Estimates, from a fitted model

Columns: ML-estimated polycrystalline Poisson's ratio; ML-estimated formation enthalpy per atom [eV/atom]; ML-estimated hardness [gigapascals]
SrBa(CO₃)₂: 0.30, -2.53, 2.88
NaAg₃(RuO₃)₂: 0.37, -0.88, 4.71
ZrCu0.047C0.893: 0.20, -1.03, 22.6
Mg₃HgBr₈: 0.29, -1.47, 0.71
CsSb₃Cl₁₆: 0.27, -0.97, 0.65
Ge₂BS: 0.21, -0.28, 5.5
SrSn₂Bi₁₀Ir₄: 0.34, -0.20, 2.68
NdTlTe₂: 0.26, -1.19, 1.32
Ti₂V₈S₉N: 0.24, -1.20, 5.6
Pr₂HoNbO₇: 0.27, -3.58, 8.0
EuVCo: 0.30, -0.06, 2.97
Ti₂ScN: 0.25, -1.16, 6.3
Sc0.9B0.1F3: 0.31, -4.14, 3.15
Si₀.₁Zr₀.₉O₂ [P4₂/nmc]: 0.34, -3.73, 12.2
Mn2InB2: 0.21, -0.24, 6.4
Zr₃Si₀.₂₉Ge₀.₇₁C₂: 0.22, -1.00, 5.00
Tb6Ta7Al2In3: 0.29, -0.29, 5.2
SmSiNi₂B₂: 0.28, -0.62, 11.3
Al₂YNbO₇: 0.29, -3.39, 11.0
Mg₂MnCu₃: 0.29, -0.07, 4.03
FeH₀.₆Cl₂.₄: 0.29, -1.03, 1.28
Na2P4Pb7Cl4O24: 0.30, -1.44, 1.87